A fitted model's guesses for real and hypothetical materials:

[ML-r2SCAN meta-GGA] amorphous W97Mg3 oxynitride with 47% N (remark: a learned potential made the glass): static dielectric constant = 17.9
[ML-r2SCAN+rVV10] monoclinic C₆H₁₄Cl₂Na₂O₉S₂ [C2/c, no. 15]: predicted band gap = 5.47 eV